Surrogate-model predictions

Compound  Space group  Case  Method  Binding energy (positive if they attract) (Zr_Hf(0) + Ni_i(-2) → Zr_Hf–Ni_i(-2)) [eV]
monoclinic HfO2  P21/c  Zr on Hf's site next to interstitial Ni  estimated HSE06  0.34